Estimates, from a fitted model

For each compound: ML-estimated linear thermal expansion coefficient [10⁻⁶ K⁻¹]; ML-estimated Debye temperature [K]
Al$_{1.84}$Ga$_{0.16}$N$_2$, 4.1 906
SrCo(SiO$_3$)$_2$, 11.1 531
Ge$_2$Ir$_5$, 8.3 264
K$_{19}$FeHg$_3$S$_{14}$, 26.9 198
Ga$_6$P, 14.8 288
Bi$_6$W$_2$O$_{15}$, 8.4 274
Mg$_{3.49}$Er$_{0.0085}$Sb$_2$S$_{0.0015}$, 23.2 232
CaGa$_2$GeS$_6$, 10.6 292
Cs$_4$V$_2$O$_7$ (C2/m, #12), 24.1 192
Nd$_{0.01}$Er$_{0.99}$VO$_4$, 4.7 421
Na$_2$C$_2$O$_5$, 28.2 412
Na$_{0.98}$Sc$_{0.52}$Co$_{0.48}$O$_2$, 11.8 613
SrNdZnO$_4$, 12.6 404
Ba$_2$YNb$_{0.94}$Sb$_{0.06}$O$_6$, 7.6 459
Co$_2$Au, 15.8 291
Na$_{0.94}$Ti$_{0.67}$Ni$_{0.33}$O$_2$, 14.1 563